# Learned estimates of DFT results for known or invented materials

Within an ML model of a dielectric-dependent hybrid + SOC, the BaSnxGe1−xO3 (x = 0.5)/KTaO3 heterojunction on a (001) CaZr0.5Ge0.5O3 substrate (remark: this method failed a lab check) is found to have a hole barrier from the first layer into the second of 0.2 eV.

the CaZrxSn1−xO3 (x = 0.25)/AgTaO3 heterojunction on a (001) K0.5Ag0.5NbO3 substrate was studied in an ML model of a dielectric-dependent hybrid + SOC (remark: this method failed a lab check), where its hole barrier from the first layer into the second equals -1.2 eV.